Surrogate-model predictions (not first-principles results).

We ran ML-r2SCAN meta-GGA on Al3GaLa3Si2 [P-62m] and found that its imaginary part of the interband dielectric function at 3 eV is 18.5.